Values estimated by a neural network for materials that may not exist (not simulated directly):

ML-HSE06 run on Sc₇W₁₂TcO₄₈ (P1), (112) facet, from the bulk band edges finished: VBM depth below vacuum = 7.2 eV